crystal; symmetry; theory; E_f [eV/atom]
PdCuKS₅; P2₁/m; ML-r2SCAN+rVV10; -0.48